Rough figures, taken from calculations and perturbed at random

approximate HSE06 gives barium substituting for hafnium next to tungsten at a hafnium site in monoclinic HfO2 (remark: the host may rearrange around Ba_Hf–W_Hf(+2)) a thermodynamic +2/+1 level above the valence band of 0.98 eV.